Estimates for ideal, clean interfaces

Pb(001) on BaWO4(001) (scheelite structure) by estimated r²SCAN+rVV10 (remark: this method failed a lab check: a work of adhesion's change between two substrates) => interfacial work of separation 0.3 J/m^2
Zr9S2(001) [I4_1/amd]/HfRu(100) [Pm-3m] junction by estimated r²SCAN+rVV10 => interfacial work of separation 5 J/m^2
P63/mcm Zr5Si3(10-10) on Pnma YScO3(100) by estimated r²SCAN+rVV10 (remark: this method failed a lab check: work of separation) => interfacial work of separation 2.2 J/m^2
PdSi(101) [Pnma]/Mo(110) [Im-3m] junction by estimated r²SCAN+rVV10 => interfacial work of separation 3.8 J/m^2